P31c Si3N4(10-10) on Fm-3m Xe(110) was studied in ML-r²SCAN+rVV10 with HSE06 band edges, where its hole barrier from the film into the substrate equals 1.3 eV.
orthorhombic PtErGe in Pnma, No. 62 was studied in ML-r2SCAN (remark: 4f levels left out), where its estimated VBM–CBM gap equals 0.0 eV.
Within ML-HSE06, hexagonal AlLi2H5 in P6_322, No. 182 is found to have an estimated VBM–CBM gap of 4.3 eV.
orthorhombic CdY6Sr2Se4S8 in Pnma, No. 62 was studied in ML-r²SCAN+rVV10, where its estimated VBM–CBM gap equals 1.7 eV.
triclinic BiIn3I3Br in P-1, No. 2 was studied in ML-HSE06, where its estimated VBM–CBM gap equals 1.3 eV.
Within ML-r²SCAN+rVV10, Tl3Y2ScS6 in C2/m is found to have a hole effective mass m_h* of 0.3 m_0.
Within ML-r2SCAN, Sc2SiSb in Cmcm is found to have an intrinsic resistivity at 300 K of 34 μΩ-cm.
Within ML-r2SCAN, triclinic PtBaTe2 in P-1, No. 2 (remark: without LO-TO splitting) is found to have a highest-frequency Γ mode without LO–TO splitting of 174 cm⁻¹.
the Ga0.5625In0.4375As/In0.4375Ga0.5625As0.5P0.5 interface (substrate: InP(001)) was studied in ML-HSE06 + spin-orbit coupling (remark: this method failed a lab check), where its electron barrier from the first layer into the second layer equals 0.3 eV.
The (20-1) surface of LaAu3C3 in C2/m was studied in an ML model of the study of adsorption in HSE06 (starting from r²SCAN+rVV10's structures), where its CO adsorption energy (HSE06) equals -0.5 eV.
Within ML-r2SCAN, rhombohedral Co2Rh2Sb in R-3m, No. 166 is found to have an enthalpy of formation of -0.1 eV/atom.
Within ML-r2SCAN, rhombohedral ordered Na0.5K0.5F in R-3m, No. 166 is found to have a hole effective mass m_h* of 8 m_0.
Tantalum-site platinum in 1:2 ordered perovskite barium magnesium tantalum oxide (optimal growth conditions for forming the defect) was studied in ML-r²SCAN with HSE06 band edges (remark: further charges may be stable), where its midgap formation energy equals -0.1 eV.
orthorhombic sodium orthotitanate in Cmcm, No. 63 (temperature: 300) was studied in ML-r2SCAN, where its isotope-pure κ_ph at T = 300 K, averaged over directions (BTE, r2SCAN) equals 4 W/m-K.
tetragonal In2GeS in I-42d, No. 122 was studied in ML-HSE06, where its estimated VBM–CBM gap equals 0.6 eV.
Ca3Mn2P4 in C2/m was studied in ML-r2SCAN, where its bulk modulus equals 59 GPa.
tetragonal Al2WHf4Si in I4/mcm, No. 140 was studied in ML-r2SCAN, where its enthalpy of formation equals -0.4 eV/atom.
Within ML-HSE06, a-Si12As5S83 (remark: a learned potential made the glass) is found to have an estimated electronic gap not counting tail states of 3.3 eV.
BeTe (001) contacted by Ta2C was studied in ML-r2SCAN, where its interface energy per unit area equals 1.6 J m⁻².
Oxygen-site carbon in tetragonal lanthanum oxide fluoride in P4/nmm, No. 129 was studied in ML-HSE06 (remark: further charges may be stable), where its trap level E_t − E_v (0/-) equals 3.4 eV.
Within ML-r²SCAN+rVV10 with HSE06 band edges, a Pbcn MgNb2O6 (010)/F-43m BP (110) heterostructure is found to have a hole barrier from the film into the substrate of -3.7 eV.
orthorhombic SrLaCoSi4Rh in Amm2, No. 38 was studied in ML-r2SCAN, where its estimated VBM–CBM gap equals 0.0 eV.
InAlP2 (001) contacted by Gd was studied in ML-r2SCAN, where its interface energy per unit area equals -3.1 J m⁻².
Tc3Nb/a-Al2O3 was studied in ML-r2SCAN (remark: a learned potential made the glass; this method failed a lab check), where its effective workfunction Φ_eff equals 4.1 eV.
TiTaZnC in P-3m1 was studied in ML-r2SCAN, where its modulus of rigidity (G) equals 95 GPa.
hexagonal Al2InP3 in P6_3mc, No. 186 (temperature: 300) was studied in ML-r2SCAN, where its isotope-pure κ_ph at T = 300 K, averaged over directions (BTE, r2SCAN) equals 38 W/m-K.
Within ML-r2SCAN, crystalline Tl/a-Al2O3, with 7 O/nm² at the interface (remark: a learned potential made the glass) is found to have an unrelaxed W_ad of 2.2 J m⁻².
Within ML-r²SCAN+rVV10, a-Ge5As16Se66S13 (remark: a learned potential made the glass) is found to have a formation energy per atom of 0.0 eV/atom.
the orthorhombic TiMgCu2O4(100) surface in Pmn2_1, No. 31 was studied in ML-r2SCAN, where its ionization potential (IP) equals 4.4 eV.
Within ML-evGW0, BaSnTe4 in P4/nbm is found to have an estimated VBM–CBM gap of 1.1 eV.
Within ML-r2SCAN, the orthorhombic palladium monosilicide(101) surface in Pnma, No. 62 is found to have a work function Φ of 4.9 eV.
Within ML-r²SCAN, quasi-harmonic to first order, monoclinic Sn3Rh6SrAs in Cm, No. 8 is found to have a r²SCAN orientation-averaged coefficient of linear thermal expansion at 300 K of 10 ppm/°C.